Task: estimate the ML-HSE06+SOC result for the junction between Zn0.875Mg0.125Se0.6875Te0.3125 and In0.5625Al0.4375As, pseudomorphic on GaSb(001) (remark: this method failed a lab check).
Answer: CBO (second layer relative to the first layer) -0.3 eV

Q: What does ML-r2SCAN give for the (100) surface of Rh2Fe in Cmmm?
A: The E_vac − EF is 4.5 eV.

Q: What does ML-r2SCAN give for the VPt2/AlGaSb2(001) metal-semiconductor junction?
A: The interfacial energy σ is 0.1 J m-2.

Task: estimate the ML-r2SCAN result for Co5Mn in Cmmm.
Answer: predicted band gap 0.0 eV

Task: estimate the ML-r²SCAN with HSE06 band edges result for a substitutional Fe impurity at the Mg site in MgBaF4 in Cmc21 (remark: further charges may be stable).
Answer: (+/0) CTL above the VBM 5.1 eV

Q: What does ML-r²SCAN+rVV10 give for CuPd(110) on LiGaO2(010) (β-NaFeO2 type) (remark: this method failed a lab check)?
A: The interfacial cleavage energy is 1.4 J m-2.

Task: estimate the ML-r2SCAN result for amorphous N70Ta30 oxynitride with 50% N (remark: a learned potential made the glass).
Answer: total dielectric constant (electronic + ionic) 13

Q: What does an ML model of the study of adsorption in HSE06+D4 (starting from r²SCAN's structures) give for the (100) surface of Ca4P2S in Cmmm?
A: The adsorption energy of oxygen from HSE06 with the D4 dispersion correction is -0.6 eV.

Task: estimate the ML-r2SCAN result for Pt8Ni2Ge in C2/m.
Answer: Drude plasma frequency 3.4 eV

Q: What does ML-r2SCAN give for the (001) surface of NbP2O7 in C2/c?
A: The surface energy γ is 0.8 J m-2.

Q: What does ML-r²SCANh give for ScKO2 in R-3m?
A: The electronic contribution to the dielectric constant is 3.4.

Q: What does an ML model of a learned potential give for As19Sb5Se76 glass?
A: The mass density is 4.3 g/cm^3.

Q: What does ML-r2SCAN give for HoNa2F5 in C222?
A: The electronic contribution to the dielectric constant is 2.0.

Task: estimate the ML-r²SCAN+U result for CrV2TiO9 in I41/amd.
Answer: bulk modulus 169 GPa

Q: What does ML-r²SCAN+rVV10 with HSE06 band edges give for an In(001) contact to 1L WSSe (S side down) (remark: this method failed a lab check)?
A: The n-type Schottky barrier is 0.4 eV.

Task: estimate the ML-r²SCAN+rVV10 with HSE06 band edges result for a film of TaN(10-11) [P-62m] on orthorhombic SrCO3(100) (remark: this method failed a lab check).
Answer: n-type Schottky barrier 2.2 eV

Q: What does ML-r²SCAN+U give for MnSeS3O12 in R3c?
A: The bulk modulus is 46 GPa.

Task: estimate the ML-r2SCAN result for the (111) surface of AlTa6Sb in Pm-3.
Answer: surface energy γ 2.1 J m-2

Task: estimate the ML-r2SCAN result for GaIr8Ti3 in P4/mmm.
Answer: Drude plasma frequency 4.1 eV

Task: estimate the ML-r²SCAN+rVV10 with HSE06 band edges result for W(110) on Sc2O3(110) (bixbyite type).
Answer: n-type Schottky barrier 1.7 eV

Q: What does ML-r²SCAN+rVV10 give for HgMg2Te9As5I3 in C222?
A: The shear modulus of elasticity is 13 GPa.

Task: estimate the ML-r2SCAN result for CrRu on amorphous HfO2 (remark: a learned potential made the glass; this method failed a lab check).
Answer: effective metal work function 4.1 eV

Task: estimate the ML-r²SCAN+rVV10 result for the (010) surface of VNbAl2Te6 in C2/c.
Answer: surface energy γ 0.5 J m-2

Q: What does ML-r2SCAN give for In5NiCa6 in P1?
A: The predicted band gap is 0.0 eV.

Task: estimate the ML-r2SCAN result for amorphous Si52Sr30Zr18 oxide (remark: a learned potential made the glass).
Answer: predicted bandgap energy with band tails included 4.3 eV

Q: What does ML-r2SCAN give for Al2Zn3Cu3Ge6Ru in P-4m2?
A: The bulk modulus is 103 GPa.

Task: estimate the ML-r2SCAN result for Fe41B52C7 glass (remark: a learned potential made the glass).
Answer: formation energy per atom 0.1 eV/atom

Task: estimate the ML-HSE06+SOC result for the junction between Si0.46875Ge0.53125 and Si0.9375Ge0.0625, pseudomorphic on InAs(110) (remark: this method failed a lab check).
Answer: CBO (second layer relative to the first layer) -0.1 eV

Task: estimate the ML-r²SCAN+rVV10 with HSE06 band edges result for the cubic CoO(100)/wurtzite-stannite Cu2CdSiSe4(010) heterojunction.
Answer: VBO (film relative to the substrate) 0.1 eV

Task: estimate the ML-r²SCAN+rVV10 result for Pb47Ga12Si29Se12 glass (remark: a learned potential made the glass).
Answer: mass density 6.7 g/cm^3

Q: What does ML-r2SCAN give for 43.9SiO2·40.5SrO·15.6Al2O3 glass (remark: a learned potential made the glass)?
A: The formation energy per atom is -3.2 eV/atom.

Q: What does ML-r²SCAN+rVV10 give for Ge6As45Se49 glass (remark: a learned potential made the glass)?
A: The mass density is 4.4 g/cm^3.